Estimated by a model fitted to DFT

[ML-r2SCAN] ZrN, K_N with a neighbouring V_N, rock-salt: migration barrier = 3.26 eV